According to ML-HSE06 hybrid DFT, a fluorine-for-selenium substitution (F$_{Se}$) in Cd$_{2}$HgMgSe$_{4}$ (I$\bar{4}$2m, No. 121) (remark: further charges may be stable) has a donor level (0/+) above E$_{v}$ of 1.51 eV.
At the ML-HSE06 hybrid DFT level, a molybdenum-for-gallium substitution (Mo$_{Ga}$) in Ga$_{5}$Lu$_{3}$O$_{12}$ garnet (remark: further charges may be stable) shows a donor level (0/+) above E$_{v}$ of 3.94 eV.
According to ML-HSE06 hybrid DFT, a cesium vacancy (V$_{Cs}$) in AuCs (F$\bar{4}$3m, No. 216) (remark: further charges may be stable) has a donor level (0/+) above E$_{v}$ of 0.64 eV.
According to ML-HSE06 hybrid DFT, a hydrogen vacancy (V$_{H}$) in C$_{9}$H$_{5}$O$_{3}$ (P2$_{1}$/c, No. 14) (remark: further charges may be stable) has a donor level (0/+) above E$_{v}$ of 1.34 eV.